Estimates from a network trained on simulations for real and hypothetical materials (not first-principles results).

ML-DFT (r2SCAN) predicts that La2Ni4Al3 (space group #64) has a volume-specific absorption cross-section σ_abs/V of a small sphere in H₂O (700–1350 nm) of 5.19 μm²/μm³.

ML-DFT (r2SCAN) predicts that SrMo2Cu (space group #63) has a volume-specific absorption cross-section σ_abs/V of a small sphere in H₂O (700–1350 nm) of 4.52 μm²/μm³.